Estimates for ideal, clean interfaces

compound	theory	remark	W_sep [J m⁻²]
Im-3m W(110) on P63/mmc ZrNi3(10-11)	ML-predicted r²SCAN+rVV10	-	5.2
P4/mbm Hf3Si2(100) on Fm-3m Rh(111)	ML-predicted r²SCAN+rVV10	-	5
Mo2N(001)/Rh(111)	ML-predicted r²SCAN+rVV10	-	4.2
Zr(0001) on IrO2(101) (rutile structure)	ML-predicted r²SCAN+rVV10	this method has passed no lab check, and failed one on pairs that react	6.4
Hf3AlN(001)/La2GeI2(0001)	ML-predicted r²SCAN+rVV10	this method failed a lab check: work of separation	0.7
TaC(100)/PtSn(10-10)	ML-predicted r²SCAN+rVV10	-	1.3
Fd-3m NdMg2(111) on Fm-3m SnTe(100)	ML-predicted r²SCAN+rVV10	this method failed a lab check: work of separation	1.8
NdAlO3(01-12)/ZnGeP2(100)	ML-predicted r²SCAN+rVV10	-	1.5
Ta2Se3(10-1)/NaF(100)	ML-predicted r²SCAN+rVV10	this method failed a lab check: work of separation	0.3
NaInS2(10-14)/ScF3(110)	ML-predicted r²SCAN+rVV10	-	0.4
C2/m NbSb2(20-1) on R-3 Mo3Te4(10-11)	ML-predicted r²SCAN+rVV10	-	0.7
Rh(111)/Ti6Ge5(110)	ML-predicted r²SCAN+rVV10	-	5
V(110) on BeAl2O4(100) (olivine structure)	ML-predicted r²SCAN+rVV10	this method failed a lab check: a work of adhesion's change between two substrates	2.1
P4/mmm CuAu(110) on P21/m Ir4Si5(001)	ML-predicted r²SCAN+rVV10	-	2.8
Bi(0001) on TiB(101) (FeB structure)	ML-predicted r²SCAN+rVV10	this method has passed no lab check, and failed one on pairs that react	1.5
Au(111) on HfC(110) (rock salt structure)	ML-predicted r²SCAN+rVV10	this method has passed no lab check, and failed one on pairs that react	3.4